| Formula | Symmetry | System | Functional | Result |
|---|---|---|---|---|
| NiLiNaO$_2$ | C2 | - | ML-r2SCAN+U | separation of the two highest valence bands in the VBM spin channel 0.198 eV |
| GaMgF$_5$ | Immm | (010) surface plane | ML-r²SCAN | energy of filled surface states above the top of the valence band 0.95 eV |
| TaAlCo$_5$B$_2$W | P4/mbm | - | ML-r²SCAN | energy of the lowest-lying plasmon 21.3 eV |
| BeCaAsH | P3m1 | - | ML-r2SCAN shifted to the HSE06 gap | birefringence at a wavelength of 589 nm 0.190 |
| C$_2$HK$_5$N$_4$ | P4/ncc | at 300 K | ML-r²SCAN | lattice heat conductivity 1.19 W/m-K |
| Y$_2$Pt$_4$GeAl$_3$ | P$\bar{4}$m2 | - | ML-r²SCAN | ε$_2$^inter(3 eV) 8.2 |
| C11H9Cl2NO2 | P-1 | - | ML-r2SCAN+rVV10 shifted to the HSE06 gap | estimated absorption onset relative to the band gap 0.061 eV |
| KSbP2O8 | P-3 | - | ML-HSE | estimated E$_g$^SOC 5.17 eV |
| Sm2Ti2ZnNi | P6/m | - | ML-r²SCAN | B 71 GPa |
| GaVO$_4$ | C2/c | - | ML-r²SCAN | cohesive energy 5.46 eV atom⁻¹ |
| PtFe$_2$W | P4$_1$ | - | ML-r²SCAN | lowest bare plasma energy over all polarisations 2.62 eV |
| WCaSrZnO$_6$ | P$\bar{1}$ | - | ML-r2SCAN + SOC | conduction band spin-splitting energy 0.0 meV |